Predictions of a model fitted to DFT for materials that may not exist.

Al3CrTa2 (R-3m) / ML-r2SCAN / unscreened plasma frequency 2.31 eV
EuGeB2S6 (R-3) / ML-HSE06 / estimated band gap E_g 1.25 eV
I4/mmm Y2BiO2(001) on I-42d CuGaTe2(110) / ML-r2SCAN+rVV10 with HSE06 band edges (remark: this method failed a lab check) / n-type SBH 0.70 eV
tondiite Cu3MgO6H6Cl2 / ML-r2SCAN (remark: without LO-TO splitting) / highest optical phonon frequency at Γ 3546 cm^-1
Li2Ni5Si (Pbam) / ML-r2SCAN / electron-phonon resistivity at 300 K 20.6 uOhm cm
Hf4Y3Ge2N9 (Cmmm) / ML-HSE06 / estimated band gap E_g 0.00 eV
Y0.97La0.03O1.5 glass / ML-r2SCAN with HSE06's shift (remark: a learned potential made the glass; this method failed a lab check) / estimated E_g (Tauc) 5.15 eV
La2BiO2(101) [I4/mmm] on top of CdSe(0001)A [P63mc] / ML-r2SCAN+rVV10 with HSE06 band edges (remark: this method failed a lab check) / n-type SBH -0.16 eV
InxGa1−xP (x = 0.125)/InxAl1−xP (x = 0.0625) heterojunction, (110) orientation, at the in-plane lattice constant of Al0.1875Ga0.8125P / ML-HSE06 + SOC (remark: this method failed a lab check) / hole barrier from the first layer into the second layer 0.56 eV
LiGeSe2 (P-1), Cl_{Se} / ML-HSE06 (remark: further charges may be stable) / (0/-1) acceptor level above the valence band 1.42 eV
Be5Cd23Tl2S30(010) (P1) / ML-r2SCAN / E_vac − E_VBM 5.73 eV
Cs2Te2S (Cc), Br_{S} / ML-DD-RSH-CAM (remark: further charges may be stable) / (+1/0) donor level above the valence band 0.96 eV
amorphous Al64Ti36 oxynitride with 44% N / ML-r2SCAN+rVV10 (remark: a learned potential made the glass) / Young's modulus of elasticity 172 GPa
GeVS2 (P63/mmc), S migration by the interstitial mechanism, path: the easiest / ML-r2SCAN on a learned potential's paths / migration energy ΔE_m 0.42 eV
Zn0.5Cd0.5Se/GaSb on In0.232Ga0.768As(001) / ML-HSE06 + SOC (remark: this method failed a lab check) / hole barrier from the first layer into the second layer -1.76 eV
Zn2Rb2Ge2O7 (Pnn2) / ML-r2SCAN / ε_s 7.4